Estimated by a model fitted to DFT

diamond cubic Si (space group Fd-3m), Au on Si's site next to interstitial Ni by ML-estimated HSE06 (remark: shallow levels aren't counted) => transition level below conduction band (0/-1) 0.53 eV
monoclinic hafnia (space group P21/c, no. 14), S-Re pair (SO–ReHf) by estimated HSE06 (remark: shallow levels aren't counted) => transition level below conduction band (+1/0) 2.14 eV